Estimates from a network trained on simulations (not simulated directly):

C13H14I2O2Pb (10-1) surface (P2_1/m, #11), from the bulk band edges / ML-hybrid DFT (HSE06) / ionization potential 5.8 eV
Ba6MnV4O18 (Cm) / ML-DFT (r2SCAN) / shear elastic modulus 31 GPa
Ca5Bi2As2 (Cmce, #64) / ML-r²SCAN+rVV10 / shear elastic modulus 23 GPa
Y2NiSnSe6 (Pmc2_1, #26) / ML-DFT (r2SCAN) / K_0 53 GPa
BaY2ThC5 (101) surface (P2/m, #10) / ML-RPBE / OH adsorption energy (RPBE) -1.9 eV
SnTe13Mo3RhW3 (Pmc2_1, #26) / ML-hybrid DFT (HSE06) / predicted energy gap 0.2 eV
orthorhombic W2C (010)/rhombohedral ZnPtF6 (01-12) interface / ML-r²SCAN+rVV10 with HSE06 band edges (remark: this method failed a lab check) / n-type barrier height 1.3 eV
LaBiZnGe2 (I-4m2) / ML-DFT (r2SCAN) / intraband plasma frequency 3.9 eV
W3V on amorphous HfO2 / ML-DFT (r2SCAN) (remark: a learned potential made the glass) / work of separation with slabs frozen at the interface geometry 3.1 J/m^2
Si18H16FTe (P6_3/mmc, #194) / ML-hybrid DFT (HSE06) / predicted energy gap 2.0 eV
LiSrLuS3 (C2/m, #12) / ML-DFT (r2SCAN) / electron effective mass m* 0.4 m₀
TiGa3/InAs (100) / ML-DFT (r2SCAN) / interfacial energy γ 0.9 J/m^2